Predictions of a model fitted to DFT for known or invented materials (not simulated directly):

We ran ML-r2SCAN on Ta2N3F (P-1) and found that its bulk elastic modulus is 202 GPa.

We ran ML-r2SCAN+rVV10 on LiEr3In4 (Im-3m, no. 229) and found that its bulk elastic modulus is 62 GPa.

When Nd5Y5Sb2Pd4 (I-4m2, no. 119) is calculated with ML-r2SCAN, the bulk elastic modulus is 63 GPa.

We ran ML-r2SCAN on SrBeO2 (P3121, no. 152) and found that its bulk elastic modulus is 128 GPa.

When Cd2In6Ge2AsP9 (C2, no. 5) is calculated with ML-r2SCAN+rVV10, the bulk elastic modulus is 71 GPa.

When Ca3Ir4P4 (Immm, no. 71) is calculated with ML-r2SCAN, the bulk elastic modulus is 144 GPa.

We ran ML-r2SCAN on Na5NpS5 (C2/m, no. 12) and found that its bulk elastic modulus is 32.9 GPa.

When BaNaMgTaTe4 (P-1, no. 2) is calculated with ML-r2SCAN, the bulk elastic modulus is 32.9 GPa.

When Zr35Ag7Te29Se3 (R3, no. 146) is calculated with ML-PBEsol, the bulk elastic modulus is 97 GPa.

We ran ML-r2SCAN on Ac2NiIn (Fm-3m, no. 225) and found that its bulk elastic modulus is 48.4 GPa.

We ran ML-r2SCAN on Tl2Sn2Si2O7 (P-3m1) and found that its bulk elastic modulus is 37.1 GPa.

When Sr3Ca3Ce4P22 (P1, no. 1) is calculated with ML-r2SCAN, the bulk elastic modulus is 53 GPa.